A fitted model's guesses for materials that may not exist (not first-principles results).

Au2O5Pt2Zr [R3m], neutral O vacancy (V_O), under oxygen-rich conditions by ML-r²SCAN => E_form 2.4 eV
Ba2CaNi3Ag12 [Pm], neutral Ni vacancy, Ni-rich by ML-r²SCAN => E_form 0.3 eV
FeIrLa [Imma], neutral Fe vacancy (V_Fe), under iron-rich conditions by ML-r²SCAN => E_form 1.0 eV
Mn4IrCu3 [P4mm], neutral Cu vacancy, Cu-rich by ML-r²SCAN => E_form 1.2 eV
C2SiZr3 [P6_3/mmc], neutral Si vacancy (V_Si), under silicon-rich conditions by ML-r²SCAN => E_form 1.8 eV
TaFe4SbO9 [C2/c], neutral O vacancy, O-rich by ML-r2SCAN+U => E_form 3.9 eV
ordered Ta0.8Nb0.2C [R-3m], neutral Ta vacancy (V_Ta), under tantalum-rich conditions by ML-r²SCAN => E_form 3.0 eV
Ag4Ca3Hg6In2MgSr4 [Imm2], neutral Sr vacancy (V_Sr), under strontium-rich conditions by ML-r²SCAN => E_form 2.2 eV
IrO6Zn2Zr [I4/m], neutral Zr vacancy (V_Zr), under zirconium-rich conditions by ML-r²SCAN => E_form 10.1 eV
HfZr2N4 [Fd-3m], neutral N vacancy, N-rich by ML-r²SCAN => E_form 3.2 eV
S6SrTa2 [Pbam], neutral Ta vacancy (V_Ta), under tantalum-rich conditions by ML-r²SCAN => E_form 6.2 eV
LaPd5Y4 [P4/mmm], neutral Y vacancy (V_Y), under yttrium-rich conditions by ML-r²SCAN => E_form 2.4 eV